Estimates for ideal, clean interfaces

crystal	theory	remark	ideal work of separation [J/m^2]
B2 TiTc(110)/orthorhombic Ca2Si(011)	ML-estimated r2SCAN+rVV10	this method failed a lab check: work of separation	2.12
orthorhombic PtGe2(110)/hexagonal NbN(10-10)	ML-estimated r2SCAN+rVV10	-	1.22
hexagonal Hf5Ge3(0001)/tetragonal YB4(100)	ML-estimated r2SCAN+rVV10	-	3.92
tetragonal CoPt(001)/monoclinic Ni3Sn4(100)	ML-estimated r2SCAN+rVV10	-	3.33
P4/mmm CuAu(001) on Cmcm SrSn(111)	ML-estimated r2SCAN+rVV10	-	2.07
hexagonal Ta4AlC3(0001)/rhombohedral AgScO2(11-20)	ML-estimated r2SCAN+rVV10	this method failed a lab check: work of separation	2.61
trigonal ZrTe2(0001)/cubic Cs2PtCl6(111)	ML-estimated r2SCAN+rVV10	this method failed a lab check: work of separation	0.19
cubic HfW2(110)/tetragonal ZnF2(110)	ML-estimated r2SCAN+rVV10	this method failed a lab check: work of separation	1.94
hexagonal Nb4AlC3(0001)/orthorhombic YFeO3(110)	ML-estimated r2SCAN+rVV10	this method failed a lab check: work of separation	3.01
orthorhombic NbB(111)/hexagonal Tm(10-10)	ML-estimated r2SCAN+rVV10	-	3.5
I4/mmm Ba3In2O6(001) on Pnma SrHfO3(010)	ML-estimated r2SCAN+rVV10	-	2.72
orthorhombic PtSi(011)/orthorhombic RuB2(001)	ML-estimated r2SCAN+rVV10	-	3.06
hexagonal NiAs(10-10)/monoclinic HfS3(001)	ML-estimated r2SCAN+rVV10	this method failed a lab check: work of separation	0.3
rhombohedral Sb(0001)/cubic Cu3Au(100)	ML-estimated r2SCAN+rVV10	-	1.47
film of CuPd(110) on Sc2O3(110)	ML-estimated r2SCAN+rVV10	this method failed a lab check: a work of adhesion's change between two substrates	1.21
TiAl(101) on WO3(010) (monoclinic tungsten trioxide structure)	ML-estimated r2SCAN+rVV10	this method failed a lab check: a work of adhesion's change between two substrates	2.69